Neural-network predictions for known or invented materials (not simulated directly)

With ML-DFT (r2SCAN), we obtain for Ti4IrZn3 (P4/mmm) a volume of 15.2 Å³ per atom.
With ML-r2SCAN+U, we obtain for CaFeZrO5 (C2/c, No. 15) a distance to the next valence band of its spin of 0.034 eV.
Calculations on ScPt7Si2 (Ama2) with ML-DFT (r2SCAN) yield a cohesive energy of 6.19 eV/atom.
With ML-r2SCAN+rVV10, we obtain for Ge13H8Cu2Os3O4 (Cc, No. 9) a minimum lattice thermal conductivity of 0.86 W/(m K).
Calculations on SrLaMg12In6Sn6 (Cm, No. 8) with ML-DFT (r2SCAN) yield a cohesive energy with spin-orbit coupling of 2.48 eV/atom.
With ML-DFT (r2SCAN), we obtain for SrLi5La2P3O14 (P2_12_12, No. 18) an electron density of states mass of 19.4 m_e.
With ML-r2SCAN+rVV10 and r2SCAN, we obtain for YVS2I2 (R3c, No. 161) an electron polaron binding of 58 meV.
With ML-DFT (r2SCAN), we obtain for TaSiN3 (Pc, No. 7) a hole polaron binding of 135 meV.
With ML-hybrid DFT (HSE06), we obtain for N38H36 (Aea2, No. 41) an estimated band gap with spin-orbit coupling of 3.52 eV.
Calculations on Nb on Zr's site in ZrOS (P213) with ML-r2SCAN with HSE06 band edges (remark: further charges may be stable) yield a transition level below conduction band (0/-1) of 0.93 eV.
Calculations on Ti2AgO2F5 (P-1, No. 2) with ML-DFT (r2SCAN) yield a vibrational free energy (50 K) of 55.9 meV/atom.
Calculations on Al12Ag4SbP7Se8 (P21) with ML-DFT (r2SCAN) yield a largest longitudinal d of 2.3 pC/N.
With ML-DFT (r2SCAN), we obtain for Sr2BiSbO6 (C2/m, No. 12) a vibrational free energy (298 K) of 13 meV/atom.
With ML-DFT (r2SCAN), we obtain for Nb3Mn2Au (P-3m1, No. 164) a size of the spin polarisation at Fermi level of 1.5 %.
Calculations on a tellurium-for-oxygen substitution in AgScO2 (P6_3/mmc, No. 194) with ML-DD-RSH-CAM (remark: further charges may be stable) yield a transition level below conduction band (0/-1) of 0.92 eV.
Calculations on KTlO2 (R-3m) with ML-DFT (r2SCAN) yield an electron Frohlich coupling of 1.25.